Estimates, from a fitted model

For each compound: ML-estimated volume per atom [Å³ per atom]; ML-estimated total thermal conductivity [W/m·K]; ML-estimated formation enthalpy [eV atom⁻¹]; ML-estimated shear modulus μ [GPa]
LiBi(WO4)2 (C2/c) 12.79, 1.67, -2.05, 41.2
Ag2SrAs2 21.9, 10.8, -0.52, 28.4
H2B2Mn4IrSi4O18 10.51, 2.38, -2.39, 52
Na2Rb4TeO6 18.40, 0.88, -1.68, 17.7
CrCaH3O4 (P21/c) 9.17, 2.96, -1.98, 46.5
Ir2Ho5 (C2/c) 24.9, 2.52, -0.71, 24.5
ZnIr2Ge2 15.39, 9.3, -0.35, 66
Ho12La11Ge16 26.5, 1.28, -0.92, 38.9
Al4CeKSe8 26.4, 0.99, -1.39, 16.5
Si7H16CSe3 15.41, 3.04, -0.08, 5.9
Co0.97Ni0.03Sb3 23.2, 8.6, -0.16, 61
Er2ZnB4O10 9.51, 3.84, -3.04, 83
Yb2MgNi2 (P4/mbm) 20.3, 24.6, -0.30, 26.9
YbCoTb2O6 (R-3) 12.16, 2.93, -3.23, 73
AuC5S4I4 26.1, 1.54, 0.23, 6.0
Na5VSb2O8 14.23, 1.41, -1.96, 25.8
Hf6H5SeCl3 (P-1) 14.65, 12.7, -1.03, 51
Al3Gd 19.83, 25.6, -0.45, 48.0
PbGa3AlSrO8 14.57, 2.26, -2.46, 36.8
AgCr2MnO7 12.98, 1.85, -1.65, 26.7
CdAl2Cl8 28.0, 0.84, -1.71, 6.0
Ca3Sm2Zn5O11 13.03, 2.38, -2.68, 54
CCl3H3Zr 17.76, 2.12, -1.07, 7.8
Ga5MgY6 24.3, 5.8, -0.65, 37.7